crystal; space group; case; functional; remark; result
crystalline Mo₃YN₄/Al₂O₃ interface, with 4.5 interfacial O atoms per nm²; -; -; ML-r²SCAN; a learned potential made the glass; unrelaxed W_sep 3.46 J m⁻²
Y₂CH(0001); R-3m; -; ML-r²SCAN; -; specific surface energy 0.69 J m⁻²
tetragonal Sr₃Ti₂O₇(001) with a L10 NbIr(100) overlayer; -; -; ML-r²SCAN+rVV10 with HSE06 band edges; this method failed a lab check; Schottky barrier to the conduction band -0.01 eV
titanium; P6₃/mmc; dilute Sr impurity; ML-r²SCAN; -; solution enthalpy referenced to the pure solute element 3.34 eV
Ge(001)–Nb₅Si₃ interface; -; -; ML-r²SCAN with HSE06 band edges; this method failed a lab check; Schottky barrier to the conduction band 0.54 eV
HgZnSe2; Pna21; Pm on Hg's site, in the growth that favours it most; ML-r²SCAN+rVV10 with HSE06 band edges; further charges may be stable; defect formation energy at mid-gap 0.95 eV
CuPd(110) in contact with Ta₂O₅(110) (B-type pentoxide structure); -; -; ML-r²SCAN+rVV10 with HSE06 band edges; -; Schottky barrier to the conduction band 2.17 eV
a-Al₂₇.₇Mg₁₇.₇O₄₅.₃N₉.₃; -; -; ML-r²SCAN; a learned potential made the glass; static dielectric constant 9.3
crystalline RuTi/ZrO₂ interface; -; -; ML-r²SCAN; a learned potential made the glass; unrelaxed W_sep 3.98 J m⁻²
Cs₂LiP(130); Cmcm; from the bulk band edges; ML-HSE06; -; ionization potential (IP) 2.23 eV
tetragonal SnO₂(100) with an orthorhombic FeAl₃Si₂(001) overlayer; -; -; ML-r²SCAN+rVV10 with HSE06 band edges; this method failed a lab check; Schottky barrier to the conduction band -0.60 eV
MgCrO4; C2/m; -; ML-r²SCAN+rVV10; -; predicted Eg 2.72 eV